Estimated by a model fitted to DFT

estimated HSE06 predicts that C on O's site next to P on O's site in hexagonal La2O3 [P-3m1] (remark: shallow levels aren't counted) has an E(-/+) - E_VBM of 3.4 eV.
surrogate r2SCAN gives Na migration by the vacancy mechanism in SiC [F-43m] (3C, on C's site, paired with a vacancy of C, charge +1) a migration barrier of 5.04 eV.
ML-predicted HSE06 gives a S–Ca defect pair (SO–CaSi) in quartz (SiO₂) [P3₂21] (remark: shallow levels aren't counted) an E(2-/-) - E_VBM of 4.55 eV.
ML-HSE06 predicts that a Be–Ag defect pair (Beᵢ–Ag_{Si}) in HfSiO₄ [I4₁/amd] (remark: shallow levels aren't counted) has an E_CBM - E(0/+) of 6.01 eV.
ML-HSE06 predicts that a Sc–P defect pair (ScHf–PHf) in HfO₂ [Pca2₁] has an E_bind (P_{Hf}⁺ + Sc_{Hf}⁺ → (P_{Hf}–Sc_{Hf})²⁺, energy cost of separating the pair) of 0.5 eV.
ML-estimated HSE06 gives a P–In defect pair (PO–InZr) in monoclinic ZrO₂ [P2₁/c] an E_bind (In_{Zr}⁻ + P_{O}⁵⁺ → (In_{Zr}–P_{O})⁴⁺, energy cost of separating the pair) of 1.78 eV.
ML-estimated HSE06 gives a Ta–Ga defect pair (TaW–GaW) in 2H-WSe₂ an E_bind (Ga_{W}⁺ + Ta_{W}⁻ → (Ga_{W}–Ta_{W})⁰, energy cost of separating the pair) of 0.55 eV.
surrogate HSE06 gives Ge hopping between interstitial positions in GaAs (-2 charge state) a migration barrier of 1.03 eV.
estimated HSE06 gives a Si–Ge defect pair (SiS–GeMo) in molybdenite (MoS₂) [P6₃/mmc] an E_bind (neutral defects, energy cost of separating the pair) of 0.87 eV.
ML-predicted HSE06 predicts that a La–Fe defect pair (LaGa–FeGa) in GaN (remark: shallow levels aren't counted) has an E(0/+) - E_VBM of 0.49 eV.
surrogate HSE06 gives Be on In's site next to Fe on In's site in InGaZnO4 [P2/m] (an ordered alloy) an E_bind (Be_{In}⁺ + Fe_{In}⁰ → (Be_{In}–Fe_{In})⁺, energy cost of separating the pair) of 0.36 eV.
estimated HSE06 gives a Cu–C defect pair (CuMg–CMg) in MgO (remark: shallow levels aren't counted) an E(-/+) - E_VBM of 4.55 eV.
ML-predicted HSE06 gives a Cu–Hf defect pair (Cuᵢ–Hf_{Al}) in alpha-Al₂O₃ [R3̄c] an E_bind (Hf_{Al}⁺ + Cuᵢ⁺ → (Hf_{Al}–Cuᵢ)²⁺, energy cost of separating the pair) of -0.07 eV.
ML-estimated HSE06 gives a Sn–Mo defect pair (SnGa–MoGa) in beta-Ga₂O₃ [C2/m] (remark: shallow levels aren't counted) an E(+/2+) - E_VBM of 2.8 eV.
surrogate HSE06 predicts that a Na–O defect pair (Naᵢ–O_{P}) in InP (remark: shallow levels aren't counted) has an E(0/+) - E_VBM of 1.02 eV.
surrogate r2SCAN predicts that I hopping between interstitial positions in β-Si₃N₄ (+1 charge state) has a migration barrier of 0.21 eV.
ML-predicted r2SCAN predicts that Ti hopping between interstitial positions in Si (+2 charge state) has a migration barrier of 1.56 eV.
ML-estimated HSE06 gives a Sc–Cl defect pair (ScAl–ClN) in AlN an E_bind (neutral defects, energy cost of separating the pair) of 0.51 eV.
ML-estimated HSE06 gives a vacancy–As defect pair (VCa–AsCa) in cubic CaF₂ (remark: shallow levels aren't counted) an E(5-/3-) - E_VBM of 8.46 eV.
ML-estimated HSE06 gives a K–Ag defect pair (Kᵢ–Ag_{Si}) in ZrSiO₄ [I4₁/amd] (remark: shallow levels aren't counted) an E(2-/-) - E_VBM of 2.41 eV.
estimated HSE06 gives Ca on Zn's site next to S on O's site in wurtzite ZnO [P63mc] an E_bind (EF at midgap, energy cost of separating the pair) of -0.3 eV.
ML-HSE06 gives Na on B's site next to interstitial Be in cubic BAs [F-43m] an E_bind (EF at the VBM, energy cost of separating the pair) of 0.7 eV.
ML-HSE06 predicts that a vacancy–Re defect pair (VGa–ReIn) in CuAu-I ordered InGaAs₂ [P4̄m2] (chemically ordered alloy) has an E_bind (neutral defects, energy cost of separating the pair) of 1.47 eV.
ML-predicted HSE06 gives a vacancy–Be defect pair (VSc–BeSc) in cubic Sc₂O₃ an E_bind (EF at midgap, energy cost of separating the pair) of -0.3 eV.